{"formula": "Ti3Be/amorphous ZrO2", "xc": "ML-r²SCAN", "remark": "a learned potential made the glass", "unrelaxed work of separation [J/m²]": 4.53}
{"formula": "Ga4SnSe8", "sg": "#160", "case": "(01-15)-oriented surface", "xc": "ML-r²SCAN", "surface energy [J/m2]": 0.24}
{"formula": "CaSi on ZnO(0001)", "xc": "ML-r²SCAN with HSE06 band edges", "remark": "this method failed a lab check", "electron barrier [eV]": -0.77}
{"formula": "film of Y3TaO7(110) on CuScO2(11-20)", "xc": "ML-r²SCAN+rVV10 with HSE06 band edges", "valence offset (film less substrate) [eV]": -1.67}
{"formula": "CsTcF5", "sg": "C2/c", "xc": "ML-r²SCAN", "hole mass [m_e]": 17.7}
{"formula": "melt-quenched amorphous Co–Al–Zn–Nb (43 at.% Co, 34 at.% Al, 12 at.% Zn and 11 at.% Nb)", "xc": "ML-r²SCAN", "remark": "a learned potential made the glass", "formation energy [eV/atom]": -0.12}
{"formula": "film of AlSb(110) on Pb2O3(100)", "xc": "ML-r²SCAN+rVV10 with HSE06 band edges", "valence offset (film less substrate) [eV]": 1.14}
{"formula": "OsRh on amorphous SiO2", "xc": "ML-r²SCAN", "remark": "a learned potential made the glass", "unrelaxed work of separation [J/m²]": 0.62}
{"formula": "film of HgCdTe2(001) [zincblende (100)] on PbClF(001)", "xc": "ML-r²SCAN+rVV10 with HSE06 band edges", "valence offset (film less substrate) [eV]": 3.00}
{"formula": "LaYO3", "sg": "#62", "case": "Zr-on-Y substitution", "xc": "ML-HSE06", "remark": "further charges may be stable", "transition level above valence band (+1/0) [eV]": 5.32}
{"formula": "ScN2", "sg": "#205", "case": "(2 1 0)-oriented surface", "xc": "ML-r²SCAN+rVV10", "surface energy [J/m2]": 1.30}
{"formula": "ZrGaSi", "sg": "#62", "case": "(2 1 0)-oriented surface", "xc": "ML-r²SCAN", "adsorption energy of H2O by r2SCAN [eV]": -0.90}